Surrogate-model predictions

* Pm-3m TmMg(100) on Cmcm HfSi2(010): ML-predicted r2SCAN+rVV10 work of separation 4.04 J/m²
* Ca<sub>3</sub>WO<sub>6</sub>(001)/Cu<sub>2</sub>CdSnS<sub>4</sub>(001): ML-predicted r2SCAN+rVV10 work of separation 1.07 J/m²
* P-3m1 ZrTe2(0001) on P63/mmc Be(0001): ML-predicted r2SCAN+rVV10 work of separation 0.39 J/m²
* HfS<sub>2</sub>(0001)/Ge<sub>2</sub>As<sub>2</sub>Te<sub>5</sub>(0001): ML-predicted r2SCAN+rVV10 work of separation 0.28 J/m²
* NdGa<sub>2</sub>(10-12)/MgO(100): ML-predicted r2SCAN+rVV10 (remark: this method failed a lab check: work of separation) work of separation 0.88 J/m²
* BaPd(010)/Ti<sub>5</sub>Al<sub>2</sub>C<sub>3</sub>(0001): ML-predicted r2SCAN+rVV10 work of separation 1.89 J/m²
* Ta-terminated TaN(0001) (ε-TaN structure) with an AgMg(110) overlayer: ML-predicted r2SCAN+rVV10 (remark: this method has passed no lab check, and failed one on pairs that react) work of separation 3.62 J/m²
* Pt<sub>2</sub>Si(101)/Li<sub>2</sub>ZrF<sub>6</sub>(10-10): ML-predicted r2SCAN+rVV10 (remark: this method failed a lab check: work of separation) work of separation 0.36 J/m²
* Ti(10-11)/NaMgF<sub>3</sub>(001): ML-predicted r2SCAN+rVV10 (remark: this method failed a lab check: work of separation) work of separation 1.14 J/m²
* I41/amd Sn(101) on Fd-3m LaNi2(111): ML-predicted r2SCAN+rVV10 work of separation 2.48 J/m²
* Pnma PdGe(011) on Pbam PbZrO3(011): ML-predicted r2SCAN+rVV10 (remark: this method failed a lab check: work of separation) work of separation 1.16 J/m²
* Os(10-10)/Nb<sub>3</sub>Se<sub>4</sub>(11-20): ML-predicted r2SCAN+rVV10 work of separation 2.15 J/m²
* LiPb(11-20)/Lu<sub>2</sub>O<sub>3</sub>(110): ML-predicted r2SCAN+rVV10 (remark: this method failed a lab check: work of separation) work of separation 1.36 J/m²
* RuO<sub>2</sub>(100)/tetragonal GeO<sub>2</sub>(101): ML-predicted r2SCAN+rVV10 (remark: this method failed a lab check: work of separation) work of separation 2.33 J/m²
* ScB<sub>2</sub>(11-20)/Sr<sub>2</sub>Sn(001): ML-predicted r2SCAN+rVV10 (remark: this method failed a lab check: work of separation) work of separation 1.54 J/m²
* P21/m TaSe3(001) on P21/m Nb2Se3(10-1): ML-predicted r2SCAN+rVV10 work of separation 0.64 J/m²